ML-r2SCAN, quasi-harmonic to first order predicts that trigonal Co<sub>2</sub>V<sub>12</sub>NaGe<sub>2</sub> (P3m1, #156) has a direction-averaged linear expansion coefficient α<sub>L</sub>(300 K) computed with the r2SCAN functional of 9.1 10⁻⁶/K.
ML-r2SCAN, quasi-harmonic to first order predicts that hexagonal IrRhB<sub>2</sub> (P-6m2, #187) has a direction-averaged linear expansion coefficient α<sub>L</sub>(300 K) computed with the r2SCAN functional of 7.8 10⁻⁶/K.
ML-DFT-r2SCAN gives monoclinic NiCo<sub>2</sub>Zr<sub>15</sub>N<sub>9</sub> (C2/m, #12) a direction-averaged coefficient of linear thermal expansion (CLTE) at room temperature of 6.9 10⁻⁶/K.
ML-r2SCAN+rVV10, quasi-harmonic to first order gives monoclinic Mo<sub>7</sub>Sn<sub>7</sub>Mn<sub>18</sub>Li<sub>3</sub>N<sub>11</sub> (C2, #5) a direction-averaged linear expansion coefficient α<sub>L</sub>(300 K) computed with the r2SCAN functional of 11.2 10⁻⁶/K.